Estimated by a model fitted to DFT

Within surrogate r2SCAN+rVV10, cubic LuPd(100) on a L12 CuAu3(110) substrate is found to have a work of separation W_sep of 4.2 J/m2.

CsCl-type NdZn(110) on a rhombohedral InSe(0001) substrate was studied in surrogate r2SCAN+rVV10 (remark: this method failed a lab check: work of separation), where its work of separation W_sep equals 1.1 J/m2.

Within surrogate r2SCAN+rVV10, Fm-3m PtIn2(110) on Fm-3m Cs2GeF6(111) (remark: this method failed a lab check: work of separation) is found to have a work of separation W_sep of 0.2 J/m2.

the Rh(001)/HfSiO4(101) (zircon structure) interface was studied in surrogate r2SCAN+rVV10 (remark: this method failed a lab check: a work of adhesion's change between two substrates), where its work of separation W_sep equals 1.8 J/m2.

hexagonal Nb3Te4(10-10) on a cubic LaCd(100) substrate was studied in surrogate r2SCAN+rVV10, where its work of separation W_sep equals 1.6 J/m2.

Fm-3m Rh(111) on R-3m La2GeI2(0001) was studied in surrogate r2SCAN+rVV10 (remark: this method failed a lab check: work of separation), where its work of separation W_sep equals 0.5 J/m2.

Within surrogate r2SCAN+rVV10, cubic Fe(100) on a cubic YZn(100) substrate is found to have a work of separation W_sep of 3.2 J/m2.

Within surrogate r2SCAN+rVV10, rock-salt HgPo(110) on a tetragonal Nb5Te4(100) substrate is found to have a work of separation W_sep of 0.8 J/m2.

Within surrogate r2SCAN+rVV10, cubic CoCr2O4(110) on a perovskite PrScO3(100) substrate is found to have a work of separation W_sep of 3 J/m2.

Within surrogate r2SCAN+rVV10, P63/mmc Ti(0001) on I-42d CuInS2(110) (remark: this method failed a lab check: work of separation) is found to have a work of separation W_sep of 3 J/m2.

Within surrogate r2SCAN+rVV10, tetragonal ZnSnAs2(110) on a monoclinic Cu2SiS3(010) substrate is found to have a work of separation W_sep of 0.5 J/m2.

Within surrogate r2SCAN+rVV10, the Ag(001)/TaN(11−20) (ε-TaN structure) interface (remark: this method has passed no lab check, and failed one on pairs that react) is found to have a work of separation W_sep of 1.3 J/m2.

monoclinic HfO2(11-1) on a rock-salt LuN(100) substrate was studied in surrogate r2SCAN+rVV10, where its work of separation W_sep equals 1.3 J/m2.

fcc Pd(111) on a tetragonal WB(001) substrate was studied in surrogate r2SCAN+rVV10, where its work of separation W_sep equals 4.3 J/m2.

Within surrogate r2SCAN+rVV10, L12 HfIr3(111) on an oP10-CrB4(001) substrate is found to have a work of separation W_sep of 5.4 J/m2.

Within surrogate r2SCAN+rVV10, CsCl-type NdZn(110) on a tetragonal Ni3P(100) substrate is found to have a work of separation W_sep of 3 J/m2.

tetragonal HfSiS(001) on a CsCl-type PrCd(110) substrate was studied in surrogate r2SCAN+rVV10, where its work of separation W_sep equals 1.2 J/m2.

P-6m2 WC(10-10) on P212121 As2O5(100) was studied in surrogate r2SCAN+rVV10 (remark: this method failed a lab check: work of separation), where its work of separation W_sep equals 1.6 J/m2.

Within surrogate r2SCAN+rVV10, tetragonal MoO2(101) on a cubic SrTl(111) substrate is found to have a work of separation W_sep of 2 J/m2.

Within surrogate r2SCAN+rVV10, tetragonal TaO2(110) on a bcc Cr(110) substrate is found to have a work of separation W_sep of 2.6 J/m2.

orthorhombic Fe3Al2Si4(001) on a hexagonal NdGa2(0001) substrate was studied in surrogate r2SCAN+rVV10, where its work of separation W_sep equals 3.1 J/m2.

Within surrogate r2SCAN+rVV10, TiSi2(010) (Fddd) on a cubic InP(110) substrate (remark: this method failed a lab check: work of separation) is found to have a work of separation W_sep of 1.5 J/m2.

tetragonal KInTe2(100) on a rhombohedral Ge4As2Te7(0001) substrate was studied in surrogate r2SCAN+rVV10, where its work of separation W_sep equals 0.2 J/m2.

Within surrogate r2SCAN+rVV10, tetragonal CoPt(101) on an orthorhombic FeAl6(111) substrate is found to have a work of separation W_sep of 3.8 J/m2.

Within surrogate r2SCAN+rVV10, orthorhombic NbB(010) on a tetragonal KAlF4(001) substrate (remark: this method failed a lab check: work of separation) is found to have a work of separation W_sep of 0.2 J/m2.

Within surrogate r2SCAN+rVV10, NaCl-type ThGe(100) on a marcasite-type NiSb2(101) substrate is found to have a work of separation W_sep of 1.4 J/m2.

Within surrogate r2SCAN+rVV10, tetragonal Nb5Se4(110) on a cubic RuAl(110) substrate is found to have a work of separation W_sep of 2.1 J/m2.

Within surrogate r2SCAN+rVV10, orthorhombic CrB(010) on a hexagonal LaZn5(10-10) substrate is found to have a work of separation W_sep of 3.7 J/m2.

I4/mmm WSi2(110) on P63mc ZnS(0001)A [4H polytype] was studied in surrogate r2SCAN+rVV10 (remark: this method failed a lab check: work of separation), where its work of separation W_sep equals 1.4 J/m2.

Within surrogate r2SCAN+rVV10, hexagonal ScB2(0001) on a rhombohedral LaAlO3(01-12) substrate (remark: this method failed a lab check: work of separation) is found to have a work of separation W_sep of 2 J/m2.

P4/nmm ZrSiS(001) on Pm-3m RbCaF3(100) was studied in surrogate r2SCAN+rVV10 (remark: this method failed a lab check: work of separation), where its work of separation W_sep equals 0.4 J/m2.

tetragonal Co2B(110) on an orthorhombic Co2Si(001) substrate was studied in surrogate r2SCAN+rVV10, where its work of separation W_sep equals 4.9 J/m2.